A fitted model's guesses for materials that may not exist

orthorhombic Ni3 Sc4 Si1 (Pmm2); ML-DFT (r2SCAN); largest on-site spin moment (sphere-integrated) 0.16 Bohr magnetons
orthorhombic Bi1 Co1 Mn2 O6 (Pbcm); ML-r²SCAN+U; largest on-site spin moment (sphere-integrated) 3.26 Bohr magnetons
monoclinic Co1 Lu1 O6 V2 Zn1 (Cc); ML-r²SCAN+U; largest on-site spin moment (sphere-integrated) 2.39 Bohr magnetons
triclinic Ge12 H8 Mn1 N6 O5 (P-1); ML-r²SCAN+rVV10; largest on-site spin moment (sphere-integrated) 4.21 Bohr magnetons
tetragonal Al2 Cr32 Mg1 Ni4 (P4/mmm); ML-DFT (r2SCAN); largest on-site spin moment (sphere-integrated) 2.67 Bohr magnetons
tetragonal Ge1 Ru2 Sn1 (P4/mmm); ML-DFT (r2SCAN); largest on-site spin moment (sphere-integrated) 0.34 Bohr magnetons
monoclinic Co1 I3 Li1 (C2/m); ML-r²SCAN+U+rVV10; largest on-site spin moment (sphere-integrated) 2.62 Bohr magnetons
tetragonal Eu5 Pb3 (I4/mcm); ML-DFT (r2SCAN); largest on-site spin moment (sphere-integrated) 6.96 Bohr magnetons
monoclinic La4 Mg1 Mn2 V4 Zr3 (P2/m); ML-DFT (r2SCAN); largest on-site spin moment (sphere-integrated) 3.21 Bohr magnetons
monoclinic Co1 O5 Sr2 Y1 (P2_1); ML-r²SCAN+U; largest on-site spin moment (sphere-integrated) 2.78 Bohr magnetons
monoclinic C4H6Mn2O6 (P2_1/c); ML-r²SCAN+U; largest on-site spin moment (sphere-integrated) 4.25 Bohr magnetons
tetragonal Gd1 Li1 N4 Si2 (I-4); ML-DFT (r2SCAN); largest on-site spin moment (sphere-integrated) 6.93 Bohr magnetons
cubic Co2 Ru6 Sc4 Y9 Zr3 (Fd-3m); ML-DFT (r2SCAN); largest on-site spin moment (sphere-integrated) 1.15 Bohr magnetons
orthorhombic Al2 Mo2 Pd3 Ta2 Zr3 (Pmma); ML-DFT (r2SCAN); largest on-site spin moment (sphere-integrated) 0.28 Bohr magnetons
FeGeS2 (Pmn21); ML-r²SCAN+rVV10; largest on-site spin moment (sphere-integrated) 3.06 Bohr magnetons
La3Co4Si4 (I-43m); ML-DFT (r2SCAN); largest on-site spin moment (sphere-integrated) 0.90 Bohr magnetons
Ti2NbMn3 (Cm); ML-DFT (r2SCAN); largest on-site spin moment (sphere-integrated) 2.82 Bohr magnetons
tetragonal Ga4 Re1 Y1 (I4/mcm); ML-DFT (r2SCAN); largest on-site spin moment (sphere-integrated) 0.43 Bohr magnetons
DyMo2F11 (Ibam); ML-r²SCAN+U (remark: 4f moments left out); largest on-site spin moment (sphere-integrated) 1.10 Bohr magnetons
CuTiGaF6 (P-31c); ML-r²SCAN+U; largest on-site spin moment (sphere-integrated) 0.62 Bohr magnetons
K2OsF6 (P-3m1); ML-DFT (r2SCAN); largest on-site spin moment (sphere-integrated) 1.05 Bohr magnetons
triclinic As3 Ca5 H2 Mn2 P1 Se18 (P-1); ML-r²SCAN+U; largest on-site spin moment (sphere-integrated) 4.23 Bohr magnetons
orthorhombic Co1 Mn2 O5 (Imma); ML-r²SCAN+U; largest on-site spin moment (sphere-integrated) 2.97 Bohr magnetons
monoclinic Hg15 Ni2 P2 Se9 Yb3 Zr8 (C2); ML-DFT (r2SCAN); largest on-site spin moment (sphere-integrated) 0.46 Bohr magnetons
orthorhombic Mg1 Mn1 N4 Zr2 (Cmcm); ML-DFT (r2SCAN); largest on-site spin moment (sphere-integrated) 3.26 Bohr magnetons
triclinic Mo1 O12 Si4 W1 (P-1); ML-r²SCAN+U; largest on-site spin moment (sphere-integrated) 1.71 Bohr magnetons
trigonal Ce1 I6 Ni1 (P-31m); ML-r²SCAN+U+rVV10; largest on-site spin moment (sphere-integrated) 1.62 Bohr magnetons
tetragonal La6 O15 V2 Zn1 (I4/mmm); ML-r²SCAN+U; largest on-site spin moment (sphere-integrated) 0.77 Bohr magnetons
monoclinic Al1 Cr6 V2 (C2/m); ML-DFT (r2SCAN); largest on-site spin moment (sphere-integrated) 2.45 Bohr magnetons
hexagonal Ga1 In1 N2 V4 (P-6m2); ML-DFT (r2SCAN); largest on-site spin moment (sphere-integrated) 0.97 Bohr magnetons
triclinic Ba1 O12 Sr3 V2 Y2 (P1); ML-r²SCAN+U; largest on-site spin moment (sphere-integrated) 0.89 Bohr magnetons
EuMg10Ni4Ge2 (P213); ML-DFT (r2SCAN); largest on-site spin moment (sphere-integrated) 6.81 Bohr magnetons